Surrogate-model predictions for known or invented materials (not first-principles results):

When LuCoOs in Pnma, #62 is calculated with ML-DFT (r2SCAN), the elastic constant (C66) is 57.3 GPa.